{"formula": "Fe3Sn/c-BN (110) stack", "xc": "ML-r2SCAN with HSE06 band edges", "remark": "this method failed a lab check", "electron barrier [eV]": 2.91}
{"formula": "Cs2Ni3S4", "sg": "P63/mmc", "case": "F on the S site", "xc": "ML-HSE06", "remark": "further charges may be stable", "transition level above valence band (+1/0) [eV]": 0.73}